Estimated by a model fitted to DFT

Within ML-hybrid DFT (HSE06), Al on Si's site next to interstitial Cr in 4H-SiC [P63mc] is found to have an E_bind for (Al_Si-Cr_i)⁰ from Al_Si⁻ + Cr_i⁺ (positive = bound) of 0.85 eV. Within surrogate hybrid DFT (HSE06), N on O's site next to interstitial O in beta-Ga2O3 [C2/m] is found to have an E_bind for neutral defects (positive = bound) of 0.65 eV. I migration by the vacancy mechanism in Ag [Fm-3m] (fcc, on Ag's site, paired with a vacancy of Ag) was studied in surrogate DFT (r2SCAN), where its migration barrier equals 0.63 eV. Lithium substituting for gallium next to the carbon interstitial in zinc blende GaAs was studied in surrogate hybrid DFT (HSE06) (remark: shallow levels aren't counted), where its trap level Et − Ev (2+/+) equals 0 eV. Within estimated hybrid DFT (HSE06), hafnium substituting for aluminum next to the copper interstitial in alpha-Al2O3 is found to have an E_bind for (Hf_Al-Cu_i)²⁺ from Hf_Al⁺ + Cu_i⁺ (positive = bound) of -0.07 eV. Arsenic substituting for hafnium next to carbon substituting for oxygen in monoclinic HfO2 was studied in surrogate hybrid DFT (HSE06) (remark: shallow levels aren't counted), where its trap level Et − Ev (3-/5-) equals 5.44 eV. Niobium substituting for molybdenum next to the chlorine interstitial in 2H-MoS2 [P63/mmc] was studied in ML-hybrid DFT (HSE06) (remark: shallow levels aren't counted), where its trap level Et − Ev (0/-) equals 1.28 eV. Within surrogate hybrid DFT (HSE06), the tellurium vacancy next to the vanadium interstitial in ZnTe [F-43m] (remark: shallow levels aren't counted) is found to have a trap level Et − Ev (+/0) of 1.69 eV.